Surrogate-model predictions

Compound; System; Theory; Remark; Result
baddeleyite (ZrO2); nearest-neighbor pair of a F_i interstitial and a W_Zr substitution; surrogate HSE06; shallow levels aren't counted; +1/0 level, VBM-referenced 3.15 eV
silicon; F at a Si site paired with Sn in place of one Si atom; surrogate HSE06; shallow levels aren't counted; (+2/+1) level measured from the valence band maximum 0.26 eV